Surrogate-model predictions

Within estimated HSE06, an As–Ge defect pair (AsO–GeSi) in low quartz (SiO2) (remark: shallow levels aren't counted) is found to have a (4+/3+) defect level above the top of the valence band of 0.31 eV.